Neural-network predictions for possibly hypothetical materials (not calculations).

Crystal	Symmetry	System	Functional	Surface energy [J/m²]
orthorhombic Mg<sub>2</sub>PN<sub>3</sub>	Cmc2<sub>1</sub>	(221)-oriented surface	ML-r2SCAN+rVV10	2.0
rhombohedral AgPdAl<sub>2</sub>O<sub>4</sub>	R-3m	(01-18)-oriented surface	ML-DFT-r2SCAN	1.3